Output of a DFT surrogate for possibly hypothetical materials:

Compound	Symmetry	Case	Method	Result
rhombohedral LiSnBr3	R3c, no. 161	-	ML-r2SCAN+rVV10	formation energy -1.17 eV per atom
monoclinic TeO3	P2/c, no. 13	-	ML-DFT (r2SCAN)	estimated band gap 1.88 eV
TbZn2Hg2	I4/mmm	(110) surface	ML-DFT (r2SCAN)	work function 4.08 eV
cubic ordered Zn0.4Cd0.2Hg0.4Se	P-43m, no. 215	temperature: 300	ML-r2SCAN+rVV10	mean lattice thermal conductivity with one isotope of each element at 300 K by the Boltzmann equation in r2SCAN 0.82 W/(m K)